Estimates, from a fitted model

Columns: ML-estimated bandgap [electron volts]; ML-estimated energy of formation [eV/at.]; ML-estimated thermal conductivity [W/m·K]; ML-estimated melting temperature [K]; ML-estimated tensile modulus [GPa]
B$_{8}$Ca$_{12}$O$_{58}$Pd$_{17}$ | 1.6 -1.7 5.3 1378 135
Sn$_{0.55}$Ge$_{0.45}$Se [No. 62] | 1.0 -0.39 1.0 878 42.6
AgGa0.8In0.2S2 | 2.5 -0.61 0.80 1207 54
CdF$_{12}$PTl$_{5}$ | 5.0 -2.3 0.45 733 28.2
CeFeP2O8 | 2.5 -2.8 3.1 1453 124
Cd$_{0.9894}$Bi$_{0.0222}$Se$_{0.2471}$O$_{0.7413}$ | 1.7 -1.1 2.9 1500 68
CaBe$_{0.98}$Mg$_{0.02}$B$_{2}$O$_{5}$ | 7.5 -3.0 4.2 1428 164
Na$_{2}$O$_{10}$Ti$_{3}$Y$_{2}$ | 3.4 -3.3 2.1 1895 195
Sn0.94Ba0.06S [Fm-3m] | 1.0 -0.57 1.0 1092 56
InP$_{0.97}$Ga$_{0.03}$ | 1.4 -0.35 26 1270 85
CsSbO4.9S0.1H4 | 4.6 -1.4 1.0 734 29.7
Tb$_{0.5}$Au$_{0.5}$HSO$_{5}$ | 3.0 -1.7 2.3 828 49.8
O$_{2}$Sr$_{2}$Tl | 2.0 -2.3 2.6 1536 75
Mn$_{0.3}$Zn$_{0.7}$SiN$_{2}$ | 3.9 -1.0 9 1809 254
CsDyGeS$_{4}$ | 3.2 -1.5 1.1 1334 35.2
Ge0.85Si0.15Te | 0.69 -0.20 1.2 807 48.9